Machine-learning estimates, not calculations

We ran ML-r2SCAN on Ag_In + V_In complex in the -5 charge state in bixbyite In2O3 and found that its long-range migration barrier is 2 eV.